Output of a DFT surrogate for materials that may not exist

Q: What does ML-DFT (r2SCAN) give for the (101) surface plane of MnSr2S3 (Pnma)?
A: The E_vac − E_VBM is 3.79 eV.

Q: What does ML-r²SCAN+rVV10 give for amorphous Se-W (28 at.% W, balance Se) (remark: a learned potential made the glass)?
A: The energy of formation from the elements is -0.46 eV/atom.